Machine-learning estimates, not calculations

estimated r2SCAN+rVV10 predicts that Zr2Si(211) (I4/mcm)/NbPd3(101) (I4/mmm) has an interfacial work of separation of 3.89 J/m^2.